Source of all values: a machine-learned model estimating the named method's output, not calculations or measurements. Some random noise has been added.

Within the ML-estimated r2SCAN approximation, the interfacial segregation energy for a substitutional Te atom placed at the V4As3-on-Si(111) interface (remark: an idealized interface) takes the value -1.9 eV.
Note on the Y_Zn-H_i associate in wurtzite zinc oxide (P63mc): association energy for neutral pair from neutral constituents (positive if bound) with ML-estimated HSE06 is 1.0 eV.
The pairing energy (neutral defects, positive means attraction) that ML-estimated HSE06 assigns to Se on N's site next to interstitial B in BN (F-43m) is -0.6 eV.
The table lists the ML-estimated r2SCAN segregation energy (minimum dopant energy over interface sites minus its energy within the semiconductor) for substitutional B on the Ge site at the interface between a-Zr0.8Sc0.2O1.9 and Ge(001) (remark: an idealized interface; a learned potential made the glass) as -1.8 eV.
At the ML-estimated HSE06 level, the total neutral-cluster binding energy for a vacancy whose nearest neighbours include three Al and one P in α-Ge is 2.7 eV.
At the ML-estimated r2SCAN+rVV10 level, the relaxed film-substrate work of separation for Sn(100) on RuSi(110) with Cr at a dose of 1.0e15 cm^-2 trapped beneath the film (remark: this method has passed no lab check, and failed one on pairs that react) is about 3.4 J/m2.
